Estimates, from a fitted model

For each compound: ML-estimated average atomic volume [Å³]; ML-estimated heat of formation [eV/atom]; ML-estimated highest phonon frequency [meV]
Cs2H4RuNO3F5: 14.53 -1.64 290
MgCsAs3O9: 15.00 -1.84 120
SmBiMo2O9: 14.65 -2.27 110
CsAg4S3: 23.2 -0.42 34
TaTl2: 22.8 0.20 19
Nd2As3H5O10: 12.32 -1.89 240
YbMn5: 15.76 -0.10 35
SrEu6B6Si3H2O26: 10.71 -3.07 190
YGe2Rh3: 16.36 -0.86 37
BaCoSi2: 20.9 -0.48 54
Pb3In2As6H6S18: 20.9 -0.29 140
MgEuH3: 12.69 -0.52 130
RbBi(NbO4)2: 15.99 -2.22 110
CuSb6S9: 23.7 -0.29 41
calcium tetrafluoroberyllate (I4/mcm): 11.86 -3.94 92
CsLi3VO4F: 14.02 -2.54 120
Ca2NiCl2O2: 16.13 -2.49 76
AgRh2Se3Br (Fd-3m): 20.8 -0.44 31
ZrV2Na6O10 (P21): 13.65 -2.52 110
ErGa4Al3O12: 9.99 -2.93 100
GdNi13: 12.13 -0.13 40
AuTi2 (I4/mmm): 16.84 -0.32 38
SrNdOS: 20.6 -2.81 48
TbFe0.92Co0.08C2: 12.40 -0.35 120